Estimated by a model fitted to DFT

* MgB2 (10-11)/Ta (111): surrogate r²SCAN+rVV10 work of separation (WoS) 3.6 J/m^2
* Hf (10-10)/hexagonal NbN (10-10): surrogate r²SCAN+rVV10 work of separation (WoS) 3.8 J/m^2
* LaSe (100)/VB (010): surrogate r²SCAN+rVV10 work of separation (WoS) 2.1 J/m^2
* film of Ca (001) on In2O3 (11−20) (corundum type): surrogate r²SCAN+rVV10 (remark: this method failed a lab check: a work of adhesion's change between two substrates) interfacial cleavage energy 2.9 J/m^2
* SnSe2 (0001)/In2Si2O7 (110): surrogate r²SCAN+rVV10 work of separation (WoS) 0.4 J/m^2
* film of RuAl (110) on FeB-structured ZrSi (210): surrogate r²SCAN+rVV10 (remark: this method has passed no lab check, and failed one on pairs that react) interfacial cleavage energy 3.7 J/m^2
* YSi (010)/WC (10-10): surrogate r²SCAN+rVV10 work of separation (WoS) 2.9 J/m^2
* AlB2-type YSi2 (11-20)/Na (110): surrogate r²SCAN+rVV10 work of separation (WoS) 0.9 J/m^2
* ZrNi3 (10-11)/MnF2 (100): surrogate r²SCAN+rVV10 (remark: this method failed a lab check: work of separation) work of separation (WoS) 1.9 J/m^2
* film of Zn (0001) on rutile-structured IrO2 (100): surrogate r²SCAN+rVV10 (remark: this method has passed no lab check, and failed one on pairs that react) interfacial cleavage energy 2.5 J/m^2
* film of CuZn (110) on Si-terminated W5Si3-structured Mo5Si3 (110): surrogate r²SCAN+rVV10 (remark: this method has passed no lab check, and failed one on pairs that react) interfacial cleavage energy 2.6 J/m^2
* KHgF3 (100)/CaTiO3 (100): surrogate r²SCAN+rVV10 work of separation (WoS) 1.6 J/m^2